Crystal & Theory & n-type barrier height [eV] \\
\hline
Ni(001) on SrMoO4(112) (scheelite structure) & ML-r2SCAN+rVV10 with HSE06 band edges & 0.99 \\
Ga(010) on HfGeO4(001) (scheelite structure) & ML-r2SCAN+rVV10 with HSE06 band edges & 1.71 \\
Bi(0001) on BaO-ended BaZrO3(001) (cubic perovskite structure) & ML-r2SCAN+rVV10 with HSE06 band edges & 2.84 \\
Ag(111) on YTaO4(−111) (M′-fergusonite structure) & ML-r2SCAN+rVV10 with HSE06 band edges & 1.72 \\
V(110) in contact with rock salt-type NaF(110) & ML-r2SCAN+rVV10 with HSE06 band edges & 1.80 \\
Ir(111) on HfSiO4(100) (zircon structure) & ML-r2SCAN+rVV10 with HSE06 band edges & 3.27 \\
AgMg(110) in contact with Ti-ended tetragonal perovskite-type PbTiO$_3$(100) & ML-r2SCAN+rVV10 with HSE06 band edges & 0.37 \\
Pb(111) on SrF2(110) (fluorite structure) & ML-r2SCAN+rVV10 with HSE06 band edges & 3.95 \\
Ru(0001) on CaTiO3(100) (orthorhombic perovskite structure) & ML-r2SCAN+rVV10 with HSE06 band edges & 0.27 \\
Ni(001) in contact with lithium niobate-type LiTaO$_3$(10$\bar{1}$0) & ML-r2SCAN+rVV10 with HSE06 band edges & 1.47 \\
Pt(001) in contact with rock salt-type BaO(110) & ML-r2SCAN+rVV10 with HSE06 band edges & 1.31 \\
Ir(001) on MgWO4(−111) (wolframite structure) & ML-r2SCAN+rVV10 with HSE06 band edges & 1.34 \\
Cd(0001) in contact with rhombohedral perovskite-type LaAlO$_3$(11$\bar{2}$0) & ML-r2SCAN+rVV10 with HSE06 band edges & 1.25 \\
TiAl(101) in contact with Sr-ended orthorhombic perovskite-type SrSnO$_3$(010) & ML-r2SCAN+rVV10 with HSE06 band edges & -0.21 \\
Al3Sc(111) on LaInO3(100) (orthorhombic perovskite structure) & ML-r2SCAN+rVV10 with HSE06 band edges & 0.90 \\
Zn(0001) in contact with HfO$_2$(001) (baddeleyite type) & ML-r2SCAN+rVV10 with HSE06 band edges & 1.33 \\
CuAu(101) in contact with fluorite-type ThO$_2$(111) & ML-r2SCAN+rVV10 with HSE06 band edges & 2.87 \\
Ir(001) in contact with rock salt-type ScN(001) & ML-r2SCAN+rVV10 with HSE06 band edges & 0.06 \\
Pt(001) in contact with fluorite-type PbF$_2$(111) & ML-r2SCAN+rVV10 with HSE06 band edges & 3.21 \\
TiN(001) in contact with Li-ended γ-LiAlO2-type LiAlO$_2$(101) & ML-r2SCAN+rVV10 with HSE06 band edges & 1.27 \\
Cu(001) on Ga2O3(01−12) (corundum structure) & ML-r2SCAN+rVV10 with HSE06 band edges & 1.34 \\
Ag(111) in contact with β-NaFeO2-type LiGaO$_2$(100) & ML-r2SCAN+rVV10 with HSE06 band edges & 2.13 \\
Zn(0001) in contact with TiO$_2$(001) (anatase type) & ML-r2SCAN+rVV10 with HSE06 band edges & 0.09 \\
Al(001) in contact with lithium niobate-type LiNbO$_3$(11$\bar{2}$0) & ML-r2SCAN+rVV10 with HSE06 band edges & 0.53 \\